# ML estimates (not first-principles results)

Sc6V2Si3O20 (012) surface (P1), from the bulk band edges / ML-r²SCAN / ionization energy: 7.63 eV
Ba7Hf8Zr20Ag21 (P-4m2) / ML-r²SCAN / modulus of rigidity: 25.8 GPa
Sc4Co2N (I4/mmm) / ML-r²SCAN / incompressibility: 103 GPa
Ca16TiSi7O32 (P21/m) / ML-r²SCAN / average electron effective mass: 11.5 m_e
ErIr2Al3 (P6/mmm) / ML-PBEsol / electron-phonon resistivity at 300 K: 25.1 micro-ohm cm
MgGeP (C2/m) / ML-r²SCAN, quasi-harmonic to first order / mean linear thermal expansion coefficient at 300 K from r2SCAN: 7.5 ×10⁻⁶ K⁻¹
AgAlO2(10-10)/LaCuOS(102) junction / ML-r²SCAN+rVV10 with HSE06 band edges / ΔEv (film relative to the substrate): -1.74 eV
film of CrB4(101) on Rb2HgO2(001) / ML-r²SCAN+rVV10 with HSE06 band edges (remark: this method failed a lab check) / n-type SBH: 2.69 eV